Machine-learning estimates, not calculations

- CuAu-I ordered InGaAs2, La on the Ga sublattice in the first coordination shell of the In monovacancy, an ordered alloy: ML-HSE06 binding energy of the pair in charge state -2 0.47 eV
- cubic Y2O3 (Ia-3), Zn on Y's site next to interstitial vanadium (V, which isn't a vacancy): estimated DFT-HSE06 (remark: shallow levels aren't counted) (0/-) charge transition level above the VBM 4.63 eV
- 4H-SiC, Ti on C's site next to interstitial H: estimated HSE06 (remark: shallow levels aren't counted) (+3/+2) level measured from the valence band maximum 0.08 eV
- α-quartz GeO2, manganese interstitial beside a missing germanium atom: ML-HSE06 energy gain upon v_Ge(-4) + Mn_i(+1) → v_Ge–Mn_i(-3) 5.07 eV
- diamond-cubic Ge (Fd-3m), N_Ge-Cu_i complex: ML-estimated HSE06 binding energy (positive if they attract) (N_Ge(-1) + Cu_i(+1) → N_Ge–Cu_i(0)) 1.11 eV
- CoSi2, He interstitial, fluorite-type: ML-r2SCAN migration barrier 0.28 eV
- monoclinic HfO2, Sr on Hf's site next to interstitial Fe: ML-predicted HSE06 binding energy in the neutral charge state 4.95 eV
- InGaZnO4 (P2/m), Zr on In's site next to interstitial H, an ordered alloy: estimated HSE06 binding energy evaluated at mid-gap -0.15 eV
- 2H-WSe2, nearest-neighbor pair of a Ni_i interstitial and a Sc_W substitution: ML-predicted HSE06 (remark: shallow levels aren't counted) energy of the +1/0 transition below the conduction band bottom 1.34 eV
- antiferrodistortive SrTiO3, In_Sr substitutional defect with substitutional Ca on the Sr site as its nearest neighbour: ML-HSE06 binding energy (Fermi level at the conduction band's bottom) -0.14 eV
- sinoite (Si2N2O), Ge_Si substitutional defect paired with Ta at a site normally held by Si at nearest-neighbour distance: ML-predicted HSE06 binding energy (positive if they attract) (Ge_Si(-2) + Ta_Si(-1) → Ge_Si–Ta_Si(-3)) -0.37 eV
- zircon-type ZrSiO4 (I4_1/amd, no. 141), vanadium diffusing interstitially, 5+ charge state: ML-predicted r²SCAN migration barrier 0.92 eV
- ZnSe, mobile interstitial Ta in charge state +4, zinc-blende: ML-estimated HSE06 migration energy 1.72 eV
- θ-Al2O3, first-neighbour pair formed by a single H interstitial and a single Be atom replacing Al: ML-estimated HSE06 binding energy evaluated at mid-gap 1.21 eV
- C (Fd-3m), Bi_C-W_C complex: estimated HSE06 (remark: shallow levels aren't counted) depth of the +1/0 level below the CBM 1.89 eV
- β-Si3N4 (P63/m), Al on Si's site next to Se on N's site: ML-estimated HSE06 pair binding energy (Al_Si(0) + Se_N(+1) → Al_Si–Se_N(+1)) 0.4 eV